CaCu3Mn3SnO12 (02-21) surface [#148]
functional: ML-r2SCAN
surface energy: 1.44 J m⁻²

Ba3Ca3TlBi4Pb (102) surface [#123]
functional: ML-r2SCAN
surface energy: 0.49 J m⁻²

S3C (100) surface [#223]
functional: ML-PBEsol
surface energy: 0.03 J m⁻²

PdRhO4 (012) surface [#43]
functional: ML-r2SCAN
surface energy: 1.37 J m⁻²

GaFe3 (001) surface [#11]
functional: ML-r2SCAN
surface energy: 1.70 J m⁻²

Sc3NaP (110) surface [#221]
functional: ML-r2SCAN
surface energy: 0.88 J m⁻²

FePd7 [Fm-3m], (331) surface
functional: ML-r2SCAN
surface energy: 1.80 J m⁻²

Sc2Co3Rh [P63/mmc], (0001) surface
functional: ML-PBEsol
surface energy: 2.31 J m⁻²

K5Si2Ni12Te4 (010) surface [#1]
functional: ML-r2SCAN
surface energy: 0.23 J m⁻²

Ti7CdC6H2 (02-21) surface [#160]
functional: ML-r2SCAN
surface energy: 1.73 J m⁻²

CaAg8Hg15Ga8Se32 (102) surface [#82]
functional: ML-r2SCAN
surface energy: 0.29 J m⁻²

Ag5Bi2Sb3O10 (100) surface [#14]
functional: ML-r2SCAN
surface energy: 0.26 J m⁻²

MgPa4O10 [I4/m], (110) surface
functional: ML-PBEsol
surface energy: 1.06 J m⁻²

Zr6Ga3Si (102) surface [#38]
functional: ML-r2SCAN
surface energy: 1.92 J m⁻²

AlSi2 (0001) surface [#181]
functional: ML-r2SCAN
surface energy: 0.94 J m⁻²

Li11ZrAs5 (010) surface [#8]
functional: ML-r2SCAN
surface energy: 0.67 J m⁻²

Sc2Ir2V (001) surface [#71]
functional: ML-r2SCAN
surface energy: 1.79 J m⁻²

Hf3Nb4Ga6Mo2 (111) surface [#10]
functional: ML-r2SCAN
surface energy: 2.20 J m⁻²

Sc7Nb3O18 (001) surface [#2]
functional: ML-r2SCAN
surface energy: 1.14 J m⁻²

MgZn3 [Pm-3m], (310) surface
functional: ML-r2SCAN+rVV10
surface energy: 0.95 J m⁻²

CaCdS2 (10-12) surface [#157]
functional: ML-r2SCAN+rVV10
surface energy: 0.64 J m⁻²

NaTa2Zn2GaN6 (110) surface [#31]
functional: ML-r2SCAN
surface energy: 1.22 J m⁻²

Y3TeS6 (211) surface [#11]
functional: ML-r2SCAN+rVV10
surface energy: 0.57 J m⁻²

Pt5B4 [P63/mmc], (10-18) surface
functional: ML-r2SCAN
surface energy: 1.40 J m⁻²

Si10Mo2W3 [Fddd], (100) surface
functional: ML-r2SCAN
surface energy: 2.12 J m⁻²

Cs7Ga14Co3Sb7As8 (100) surface [#99]
functional: ML-r2SCAN
surface energy: 0.40 J m⁻²

Rh3TaO (100) surface [#221]
functional: ML-r2SCAN
surface energy: 1.60 J m⁻²

SrMo2O6 [Pnma], (010) surface
functional: ML-r2SCAN
surface energy: 0.96 J m⁻²

V3MoSe8 (012) surface [#6]
functional: ML-r2SCAN+rVV10
surface energy: 0.59 J m⁻²

sodium indate (100) surface [#227]
functional: ML-r2SCAN
surface energy: 0.82 J m⁻²

Zr4CuSi4 (30-2) surface [#14]
functional: ML-r2SCAN
surface energy: 1.84 J m⁻²

Ti4Os3Be [Im-3m], (321) surface
functional: ML-r2SCAN
surface energy: 3.07 J m⁻²